Surrogate-model predictions

Im-3m Li(111) on Pm-3m TiTc(111)
functional: surrogate r2SCAN+rVV10
work of separation: 2.3 J/m²

Sm(0001) (P63/mmc)/MoP(0001) (P-6m2) stack
functional: surrogate r2SCAN+rVV10
work of separation: 4 J/m²

NbIr(101) (P4/mmm)/GeO2(10-10) (P3121) stack
functional: surrogate r2SCAN+rVV10
remark: this method failed a lab check: work of separation
work of separation: 3.8 J/m²

Mo5Ge3(110) (I4/mcm)/LiPb(01-12) (R-3m) stack
functional: surrogate r2SCAN+rVV10
work of separation: 1.9 J/m²

Ti2GaC(0001) (P63/mmc)/Cs(100) (Im-3m) stack
functional: surrogate r2SCAN+rVV10
work of separation: 0.8 J/m²

RuO2(100) (P42/mnm)/SnF3(110) (Fm-3m) stack
functional: surrogate r2SCAN+rVV10
remark: this method failed a lab check: work of separation
work of separation: 1.2 J/m²

Fe2B(101) (I4/mcm)/SiO2(01-11) (P3221) stack
functional: surrogate r2SCAN+rVV10
remark: this method failed a lab check: work of separation
work of separation: 1.6 J/m²

K(111) (Im-3m)/TiSi(001) (Pnma) stack
functional: surrogate r2SCAN+rVV10
work of separation: 0.9 J/m²

K(110) on LaOBr(001) (matlockite structure)
functional: surrogate r2SCAN+rVV10
remark: this method failed a lab check: a work of adhesion's change between two substrates
work of separation: 0.3 J/m²

NbGe2(0001) (P6222)/Al2O3(0001) (R-3c) stack
functional: surrogate r2SCAN+rVV10
remark: this method failed a lab check: work of separation
work of separation: 1.4 J/m²

P63/mmc Co(0001) on R-3c GaF3(11-20)
functional: surrogate r2SCAN+rVV10
remark: this method failed a lab check: work of separation
work of separation: 0.7 J/m²

TmIn3(100) (Pm-3m)/ErMg(110) (Pm-3m) stack
functional: surrogate r2SCAN+rVV10
work of separation: 2.2 J/m²

Pm-3m YbPd(110) on I-42d CuAlSe2(110)
functional: surrogate r2SCAN+rVV10
remark: this method failed a lab check: work of separation
work of separation: 1.4 J/m²

MoGe2(100) (Pnma)/Rh(100) (Fm-3m) stack
functional: surrogate r2SCAN+rVV10
work of separation: 4.3 J/m²

La2O3(0001) (P-3m1)/NaYS2(10-11) (R-3m) stack
functional: surrogate r2SCAN+rVV10
work of separation: 0.9 J/m²

ThIr5(0001) (P6/mmm)/CoGa3(111) (P42/mnm) stack
functional: surrogate r2SCAN+rVV10
work of separation: 4.2 J/m²

Li(110) on SiO2(0001) (quartz structure)
functional: surrogate r2SCAN+rVV10
remark: this method failed a lab check: a work of adhesion's change between two substrates
work of separation: 0.5 J/m²

P21/m TaS3(10-2) on Fm-3m PrH2(111)
functional: surrogate r2SCAN+rVV10
work of separation: 1.3 J/m²

NiB(110) (Cmcm)/LaOCl(001) (P4/nmm) stack
functional: surrogate r2SCAN+rVV10
remark: this method failed a lab check: work of separation
work of separation: 0.6 J/m²

Cr(100) (Im-3m)/B6P(10-11) (R-3m) stack
functional: surrogate r2SCAN+rVV10
remark: this method failed a lab check: work of separation
work of separation: 4.1 J/m²

SiSe2(010) (Ibam)/CdSe(110) (F-43m) stack
functional: surrogate r2SCAN+rVV10
work of separation: 0.2 J/m²

Pm-3m CoGa(110) on P6/mmm TiB2(10-11)
functional: surrogate r2SCAN+rVV10
work of separation: 3.4 J/m²

Fm-3m Ac(110) on Pnma CaTiO3(010)
functional: surrogate r2SCAN+rVV10
remark: this method failed a lab check: work of separation
work of separation: 1.9 J/m²

CuAl2(211) (I4/mcm)/BaCu2S2(001) (Pnma) stack
functional: surrogate r2SCAN+rVV10
remark: this method failed a lab check: work of separation
work of separation: 2.2 J/m²